Surrogate-model predictions

surrogate r²SCAN+rVV10 gives B2 TiRe(100)/trigonal Tm₂O₂S(0001) (remark: this method failed a lab check: work of separation) a W_sep of 2.6 J/m2.
surrogate r²SCAN+rVV10 gives trigonal TiTe₂(0001)/cubic LaZn(110) a W_sep of 1.4 J/m2.
surrogate r²SCAN+rVV10 gives Im-3m Ta(100) on P63/mmc Zr(10-10) a W_sep of 4.1 J/m2.
surrogate r²SCAN+rVV10 gives I4/mcm Hf2Ge(211) on I4/mmm TiAl3(001) a W_sep of 3.3 J/m2.
surrogate r²SCAN+rVV10 gives P4/mmm TiAl(110) on P21/c ZrO2(111) (remark: this method failed a lab check: work of separation) a W_sep of 1.6 J/m2.
surrogate r²SCAN+rVV10 predicts that Pnma Cr3C2(100) on Cmcm VB(001) has a W_sep of 5.5 J/m2.
surrogate r²SCAN+rVV10 gives Fm-3m LaBi(100) on I41md NbP(103) a W_sep of 1.3 J/m2.
surrogate r²SCAN+rVV10 gives cubic HoTe(100)/tetragonal Th₂N₂Te(103) (remark: this method failed a lab check: work of separation) a W_sep of 1.1 J/m2.